# Output of a DFT surrogate for possibly hypothetical materials (not first-principles results)

## tetragonal CdSnP2(110)/tetragonal Ba2ZrO4(001)
ML-r2SCAN+rVV10 with HSE06 band edges results
conduction offset (film less substrate): -1.48 eV

## P-6c2 BaTiSi3O9(0001) on I-42d SiO2(110)
ML-r2SCAN+rVV10 with HSE06 band edges results
conduction offset (film less substrate): -1.46 eV

## cubic ZrOS(110)/hexagonal BeO(11-20)
ML-r2SCAN+rVV10 with HSE06 band edges results
conduction offset (film less substrate): -4.26 eV

## cubic KCl(110)/mullite-type Bi2Al4O9(100)
ML-r2SCAN+rVV10 with HSE06 band edges results
conduction offset (film less substrate): 1.40 eV

## cubic K2SiF6(111)/monoclinic Y2SiO5(10-1)
ML-r2SCAN+rVV10 with HSE06 band edges results
conduction offset (film less substrate): 0.70 eV

## orthorhombic GeAsSe(001)/trigonal SiO2(10-10), coincidence cell 4
ML-r2SCAN+rVV10 with HSE06 band edges results
conduction offset (film less substrate): -2.64 eV

## rock-salt LiI(110)/chalcopyrite CuInTe2(110), coincidence cell 2
ML-r2SCAN+rVV10 with HSE06 band edges results
conduction offset (film less substrate): 2.43 eV

## half-Heusler HoAuSn(110)/orthorhombic AlGaN2(100) [wurtzite (11-20)]
ML-r2SCAN+rVV10 with HSE06 band edges results
remark: 4f levels left out
conduction offset (film less substrate): -1.77 eV